ML estimates for known or invented materials (not calculations)

Within ML-r²SCANh, Bi2Si2O7 [P-1] is found to have a static permittivity of 21.7.